These calculated values have been blurred a little, so none is exact.

Within approximate r²SCAN, the solute-vacancy binding energy (positive when binding is favorable) for vacancy-assisted diffusion of substitutional Ga on Ir sites in Ir comes to 0.17 eV.
If you need the solute-vacancy binding energy (positive when binding is favorable) for Ga migration by the vacancy mechanism in W (Im-3m, bcc, on W's site, paired with a vacancy of W), approximate r²SCAN gives about 0.5 eV.
If you need the solute-vacancy binding energy (positive when binding is favorable) for vanadium migration by the vacancy mechanism in Ni (Fm-3m, fcc, on Ni's site, paired with a vacancy of Ni), approximate r²SCAN gives about -0.05 eV.
Result for vacancy-assisted diffusion of substitutional Mn on Mo sites in Mo, approximate r²SCAN level, solute-vacancy binding energy (positive when binding is favorable): about 0.03 eV.
With the approximate r²SCAN functional, the solute-vacancy binding energy (positive when binding is favorable) for vacancy-assisted diffusion of substitutional Mg on Ag sites in Ag works out to about 0.06 eV.
Evaluating the solute-vacancy binding energy (positive when binding is favorable) for vacancy-assisted diffusion of substitutional W on Ni sites in Ni with approximate r²SCAN gives about 0.00 eV.
Using approximate r²SCAN, we find that the solute-vacancy binding energy (positive when binding is favorable) for vacancy-assisted diffusion of substitutional Au on Al sites in Al is about 0.20 eV.
